Surrogate-model predictions

estimated r²SCAN+rVV10 run on MoO2(10-1) (P21/c)/YB2(11-20) (P6/mmm) interface finished: ideal work of separation = 2.61 J/m^2
estimated r²SCAN+rVV10 run on PtIn2(111) (Fm-3m)/YOF(0001) (R-3m) interface (remark: this method failed a lab check: work of separation) finished: ideal work of separation = 0.35 J/m^2